Values estimated by a neural network for materials that may not exist (not first-principles results):

According to ML-r²SCAN+rVV10, BeSb2Se4 [R-3m] has a hole effective mass along [001] of 0.5 m₀.
At the ML-r²SCAN+rVV10 level, Imma SiB3(110) on I-4 Cu2ZnSnS4(100) shows an interfacial dipole energy of -0.8 eV.